Q: What does ML-r²SCAN+rVV10 give for C15H11IO4 (P-1)?
A: The hole effective mass mh* is 7.8 m_0.

Task: estimate the ML-r²SCAN+rVV10 result for RbRhH2I8 (P-1).
Answer: hole effective mass mh* 1.42 m_0

Q: What does an ML model of a calculation of effective masses (r²SCAN on HSE06's structure, without spin-orbit coupling) give for CsZr2(VO4)3 (R-3c)?
A: The average effective mass of holes is 3.5 m_0.

Task: estimate the ML-r²SCAN+rVV10 result for KAs2HS6 (C2/c).
Answer: hole effective mass mh* 2.11 m_0

Task: estimate the ML-r²SCAN+U+rVV10 result for FrNiBr3 (P6_3/mmc).
Answer: hole effective mass mh* 2.34 m_0

Task: estimate the ML-DFT (r2SCAN) result for SrRh2O4 (P2/c).
Answer: hole effective mass mh* 4.7 m_0

Q: What does ML-r²SCAN+U give for La3NiO6 (C2/m)?
A: The hole effective mass mh* is 2.21 m_0.

Task: estimate the ML-DFT (r2SCAN) result for MgSn(TiO3)2 (R-3).
Answer: hole effective mass mh* 1.25 m_0

Task: estimate the ML-DFT (r2SCAN) result for Sr6W4SeS3O17 (P-1).
Answer: hole effective mass mh* 4.6 m_0

Q: What does ML-r²SCAN+U give for LiTl2Er2W4O16 (P2_1/m)?
A: The hole effective mass mh* is 6.9 m_0.

Q: What does ML-DFT (r2SCAN) give for Rb4CuTeO6 (P-1)?
A: The hole effective mass mh* is 21.8 m_0.

Q: What does ML-r²SCAN+rVV10 give for Sr4CaO5 (I4/m)?
A: The hole effective mass mh* is 1.57 m_0.

Task: estimate the ML-r²SCAN+rVV10 result for Rb15Tl3Cu2WSe16 (P2_1/c).
Answer: hole effective mass mh* 13.4 m_0

Task: estimate the ML-r²SCAN+rVV10 result for Fr3Re2CoCl10 (I4/mmm).
Answer: hole effective mass mh* 7.0 m_0

Q: What does ML-DFT (r2SCAN) give for CsHfO2F (P4/mmm)?
A: The hole effective mass mh* is 1.32 m_0.

Task: estimate the ML-DFT (r2SCAN) result for MgV2Rh3Sb3 (Cc).
Answer: hole effective mass mh* 2.07 m_0

Q: What does ML-r²SCAN+rVV10 give for Cs4YPu2Sc3S12 (C2/m)?
A: The hole effective mass mh* is 2.43 m_0.

Q: What does ML-r²SCAN+rVV10 give for RbKF2 (P6_3/mmc)?
A: The hole effective mass mh* is 7.3 m_0.

Task: estimate the ML-r²SCAN+rVV10 result for K2Mn7Zn14Se22 (P4_2/mmc).
Answer: hole effective mass mh* 1.53 m_0

Q: What does ML-r²SCAN+U give for BaCo(MoO4)2 (P-1)?
A: The hole effective mass mh* is 8.8 m_0.

Task: estimate the ML-HSE06 with spin-orbit coupling where it matters, averaged at 300 K, over all directions result for NH4GeBr3 (Pna21) (carriers: holes).
Answer: average effective mass of holes with the HSE06 hybrid functional 0.53 m_0

Q: What does ML-DFT (r2SCAN) give for Ca4Ti3O10 (I4/mmm)?
A: The hole effective mass mh* is 2.21 m_0.

Task: estimate the ML-r²SCAN+rVV10 result for RbSbH2F8 (P-1).
Answer: hole effective mass mh* 19.1 m_0

Task: estimate the ML-r²SCAN+U result for ScV2O6 (Pnc2).
Answer: hole effective mass mh* 8.7 m_0

Q: What does ML-r²SCAN+rVV10 give for PbC10N2H8I2 (C2/m)?
A: The hole effective mass mh* is 1.58 m_0.

Q: What does ML-r²SCAN, averaged at 300 K, over all directions give for Nb2MoO6(SO4)2 (P-1)?
A: The average effective mass of holes is 8.0 m_0.

Q: What does ML-r²SCAN+U give for BiVO3 (Pnma)?
A: The hole effective mass mh* is 2.81 m_0.

Q: What does ML-r²SCAN+rVV10 give for Cs2NbCl4Br2 (I4/mmm)?
A: The hole effective mass mh* is 8.8 m_0.

Q: What does ML-hybrid DFT (HSE06) give for AsO2 (C2/m)?
A: The hole effective mass mh* is 1.43 m_0.

Q: What does ML-DFT (r2SCAN) give for Mg3Nb2O8 (Cmce)?
A: The hole effective mass mh* is 3.9 m_0.

Task: estimate the ML-r²SCAN+rVV10 result for Cs7K2VHg3S5 (I4/mmm).
Answer: hole effective mass mh* 4.6 m_0

Q: What does ML-r²SCAN+rVV10 give for LaS3 (Cmcm)?
A: The hole effective mass mh* is 0.97 m_0.